Values estimated by a neural network (not first-principles results).

1. a-SiO$_{2}$/(Ca,Ta)O$_{x}$/a-HfO$_{2}$ (Ca:Ta = 50:50 in the interlayer): ML-r2SCAN (remark: a learned potential made the glass; this method failed a lab check; the HfO2 is largely crystalline) ΔV$_{th}$ -0.472 V
2. amorphous SiO2/HfO2 with an oxide layer of 75% Sc and 25% Eu: ML-r2SCAN (remark: a learned potential made the glass; this method failed a lab check; the HfO2 is largely crystalline) ΔV$_{th}$ -0.186 V
3. a-SiO$_{2}$/(Lu,Ra)O$_{x}$/a-HfO$_{2}$ (Lu:Ra = 50:50 in the interlayer): ML-r2SCAN (remark: a learned potential made the glass; this method failed a lab check; the HfO2 is largely crystalline) ΔV$_{th}$ -0.687 V
4. amorphous SiO2/HfO2 with an oxide layer of 75% Ba and 25% Ra: ML-r2SCAN (remark: a learned potential made the glass; this method failed a lab check; the HfO2 is largely crystalline) ΔV$_{th}$ -1.321 V
5. a-SiO$_{2}$/(U,Nd)O$_{x}$/a-HfO$_{2}$ (U:Nd = 75:25 in the interlayer): ML-r2SCAN (remark: a learned potential made the glass; this method failed a lab check; the HfO2 is largely crystalline) ΔV$_{th}$ -0.237 V
6. a-SiO$_{2}$/(Li,Tm)O$_{x}$/a-HfO$_{2}$ (Li:Tm = 50:50 in the interlayer): ML-r2SCAN (remark: a learned potential made the glass; this method failed a lab check; the HfO2 is largely crystalline) ΔV$_{th}$ -0.640 V
7. a-SiO$_{2}$/(Mo,Po)O$_{x}$/a-HfO$_{2}$ (Mo:Po = 75:25 in the interlayer): ML-r2SCAN (remark: a learned potential made the glass; this method failed a lab check; the HfO2 is largely crystalline) ΔV$_{th}$ -0.629 V
8. a-SiO$_{2}$/(V,Ce)O$_{x}$/a-HfO$_{2}$ (V:Ce = 75:25 in the interlayer): ML-r2SCAN (remark: a learned potential made the glass; this method failed a lab check; the HfO2 is largely crystalline) ΔV$_{th}$ -0.356 V
9. amorphous SiO2/HfO2 with an oxide layer of Mo: ML-r2SCAN (remark: a learned potential made the glass; this method failed a lab check; the HfO2 is largely crystalline) ΔV$_{th}$ -0.245 V
10. a-SiO$_{2}$/(Zr,V)O$_{x}$/a-HfO$_{2}$ (Zr:V = 75:25 in the interlayer): ML-r2SCAN (remark: a learned potential made the glass; this method failed a lab check; the HfO2 is largely crystalline) ΔV$_{th}$ -0.144 V
11. amorphous SiO2/HfO2 with an oxide layer of 50% Cs and 50% Nb: ML-r2SCAN (remark: a learned potential made the glass; this method failed a lab check; the HfO2 is largely crystalline) ΔV$_{th}$ -1.214 V
12. a-SiO$_{2}$/(In,Nd)O$_{x}$/a-HfO$_{2}$ (In:Nd = 50:50 in the interlayer): ML-r2SCAN (remark: a learned potential made the glass; this method failed a lab check; the HfO2 is largely crystalline) ΔV$_{th}$ -0.383 V
13. a-SiO$_{2}$/(Al,Mo)O$_{x}$/a-HfO$_{2}$ (Al:Mo = 75:25 in the interlayer): ML-r2SCAN (remark: a learned potential made the glass; this method failed a lab check; the HfO2 is largely crystalline) ΔV$_{th}$ 0.130 V
14. a-SiO$_{2}$/(Be,Lu)O$_{x}$/a-HfO$_{2}$ (Be:Lu = 75:25 in the interlayer): ML-r2SCAN (remark: a learned potential made the glass; this method failed a lab check; the HfO2 is largely crystalline) ΔV$_{th}$ -0.034 V
15. a-SiO$_{2}$/(Bi,Sc)O$_{x}$/a-HfO$_{2}$ (Bi:Sc = 50:50 in the interlayer): ML-r2SCAN (remark: a learned potential made the glass; this method failed a lab check; the HfO2 is largely crystalline) ΔV$_{th}$ -0.457 V
16. a-SiO$_{2}$/(Eu,Yb)O$_{x}$/a-HfO$_{2}$ (Eu:Yb = 75:25 in the interlayer): ML-r2SCAN (remark: a learned potential made the glass; this method failed a lab check; the HfO2 is largely crystalline) ΔV$_{th}$ -0.372 V
17. amorphous SiO$_{2}$/HfO$_{2}$ with a dipole layer of Yb oxide: ML-r2SCAN (remark: a learned potential made the glass; this method failed a lab check; the HfO2 is largely crystalline) ΔV$_{th}$ -0.253 V
18. a-SiO$_{2}$/(Pm,Be)O$_{x}$/a-HfO$_{2}$ (Pm:Be = 75:25 in the interlayer): ML-r2SCAN (remark: a learned potential made the glass; this method failed a lab check; the HfO2 is largely crystalline) ΔV$_{th}$ -0.442 V
19. amorphous SiO2/HfO2 with an oxide layer of 75% Ac and 25% Ge: ML-r2SCAN (remark: a learned potential made the glass; this method failed a lab check; the HfO2 is largely crystalline) ΔV$_{th}$ -0.531 V
20. a-SiO$_{2}$/(V,Na)O$_{x}$/a-HfO$_{2}$ (V:Na = 75:25 in the interlayer): ML-r2SCAN (remark: a learned potential made the glass; this method failed a lab check; the HfO2 is largely crystalline) ΔV$_{th}$ -0.726 V
21. a-SiO$_{2}$/(Na,W)O$_{x}$/a-HfO$_{2}$ (Na:W = 75:25 in the interlayer): ML-r2SCAN (remark: a learned potential made the glass; this method failed a lab check; the HfO2 is largely crystalline) ΔV$_{th}$ -1.351 V
22. a-SiO$_{2}$/(Nd,V)O$_{x}$/a-HfO$_{2}$ (Nd:V = 50:50 in the interlayer): ML-r2SCAN (remark: a learned potential made the glass; this method failed a lab check; the HfO2 is largely crystalline) ΔV$_{th}$ -0.335 V
23. amorphous SiO2/HfO2 with an oxide layer of 75% Sn and 25% Sr: ML-r2SCAN (remark: a learned potential made the glass; this method failed a lab check; the HfO2 is largely crystalline) ΔV$_{th}$ -0.348 V
24. a-SiO$_{2}$/(Ho,Na)O$_{x}$/a-HfO$_{2}$ (Ho:Na = 50:50 in the interlayer): ML-r2SCAN (remark: a learned potential made the glass; this method failed a lab check; the HfO2 is largely crystalline) ΔV$_{th}$ -1.061 V
25. a-SiO$_{2}$/(Ca,Sn)O$_{x}$/a-HfO$_{2}$ (Ca:Sn = 50:50 in the interlayer): ML-r2SCAN (remark: a learned potential made the glass; this method failed a lab check; the HfO2 is largely crystalline) ΔV$_{th}$ -0.467 V
26. a-SiO$_{2}$/(Te,Bi)O$_{x}$/a-HfO$_{2}$ (Te:Bi = 75:25 in the interlayer): ML-r2SCAN (remark: a learned potential made the glass; this method failed a lab check; the HfO2 is largely crystalline) ΔV$_{th}$ -0.816 V
27. a-SiO$_{2}$/(Nb,B)O$_{x}$/a-HfO$_{2}$ (Nb:B = 75:25 in the interlayer): ML-r2SCAN (remark: a learned potential made the glass; this method failed a lab check; the HfO2 is largely crystalline) ΔV$_{th}$ -0.222 V
28. a-SiO$_{2}$/(Ca,Dy)O$_{x}$/a-HfO$_{2}$ (Ca:Dy = 50:50 in the interlayer): ML-r2SCAN (remark: a learned potential made the glass; this method failed a lab check; the HfO2 is largely crystalline) ΔV$_{th}$ -0.663 V
29. a-SiO$_{2}$/(Be,Yb)O$_{x}$/a-HfO$_{2}$ (Be:Yb = 75:25 in the interlayer): ML-r2SCAN (remark: a learned potential made the glass; this method failed a lab check; the HfO2 is largely crystalline) ΔV$_{th}$ -0.011 V
30. amorphous SiO$_{2}$/HfO$_{2}$ with a dipole layer of Po oxide: ML-r2SCAN (remark: a learned potential made the glass; this method failed a lab check; the HfO2 is largely crystalline) ΔV$_{th}$ -0.844 V
31. amorphous SiO2/HfO2 with an oxide layer of 50% Tm and 50% Y: ML-r2SCAN (remark: a learned potential made the glass; this method failed a lab check; the HfO2 is largely crystalline) ΔV$_{th}$ -0.318 V
32. a-SiO$_{2}$/(Sn,Ti)O$_{x}$/a-HfO$_{2}$ (Sn:Ti = 75:25 in the interlayer): ML-r2SCAN (remark: a learned potential made the glass; this method failed a lab check; the HfO2 is largely crystalline) ΔV$_{th}$ -0.071 V